1. Ti2AlN in P6_3/mmc, Al–Ti antisite pair, charge: 0: ML-r²SCAN energy to exchange two nearby atoms 2.80 eV
2. Co3NiSi3 in C2/m, Ni–Si antisite pair, charge: 0: ML-r²SCAN energy to exchange two nearby atoms 1.60 eV